{"formula": "tungsten(110) deposited on disilicon dinitride oxide (110)", "xc": "ML-r²SCAN+rVV10", "remark": "this method failed a lab check", "ideal work of separation [J/m^2]": 2.39}
{"formula": "niobium(110) deposited on titanium carbide (001)", "xc": "ML-r²SCAN+rVV10", "remark": "this method failed a lab check", "ideal work of separation [J/m^2]": 3.78}
{"formula": "CuPd(110) deposited on La-terminated lanthanum oxyorthosilicate (010)", "xc": "ML-r²SCAN+rVV10", "remark": "this method failed a lab check", "ideal work of separation [J/m^2]": 1.04}
{"formula": "Pb(111) on In2O3(11−20) (corundum structure)", "xc": "ML-r²SCAN+rVV10", "remark": "this method failed a lab check", "ideal work of separation [J/m^2]": 0.82}
{"formula": "chromium(110) deposited on barium oxide (110)", "xc": "ML-r²SCAN+rVV10", "remark": "this method failed a lab check", "ideal work of separation [J/m^2]": 1.68}
{"formula": "gold(111) deposited on C-terminated ditungsten carbide (110)", "xc": "ML-r²SCAN+rVV10", "remark": "this method failed a lab check", "ideal work of separation [J/m^2]": 2.20}
{"formula": "iridium(001) deposited on hafnium silicate (100)", "xc": "ML-r²SCAN+rVV10", "remark": "this method failed a lab check", "ideal work of separation [J/m^2]": 1.31}
{"formula": "iron(110) deposited on Ta-terminated Ta2AlC(0001)", "xc": "ML-r²SCAN+rVV10", "remark": "this method failed a lab check", "ideal work of separation [J/m^2]": 5.27}
{"formula": "silver(111) deposited on barium tungstate (001)", "xc": "ML-r²SCAN+rVV10", "remark": "this method failed a lab check", "ideal work of separation [J/m^2]": 0.48}
{"formula": "cobalt(0001) deposited on cobalt monosilicide (001)", "xc": "ML-r²SCAN+rVV10", "remark": "this method failed a lab check", "ideal work of separation [J/m^2]": 3.87}
{"formula": "rhodium(111) deposited on Ta-terminated tungsten carbide-structured tantalum nitride (10−11)", "xc": "ML-r²SCAN+rVV10", "remark": "this method failed a lab check", "ideal work of separation [J/m^2]": 5.36}
{"formula": "Y(0001) on MoC(10−10) (tungsten carbide structure)", "xc": "ML-r²SCAN+rVV10", "remark": "this method failed a lab check", "ideal work of separation [J/m^2]": 4.24}
{"formula": "titanium nitride (001) deposited on tungsten trioxide (010)", "xc": "ML-r²SCAN+rVV10", "remark": "this method failed a lab check", "ideal work of separation [J/m^2]": 1.32}
{"formula": "CoAl(110) on YF3(010) (β-YF3 structure)", "xc": "ML-r²SCAN+rVV10", "remark": "this method failed a lab check", "ideal work of separation [J/m^2]": 0.35}
{"formula": "nickel(001) deposited on magnesium tungstate (−111)", "xc": "ML-r²SCAN+rVV10", "remark": "this method failed a lab check", "ideal work of separation [J/m^2]": 1.29}
{"formula": "zinc(0001) deposited on vanadium disilicide (11−21)", "xc": "ML-r²SCAN+rVV10", "remark": "this method failed a lab check", "ideal work of separation [J/m^2]": 1.85}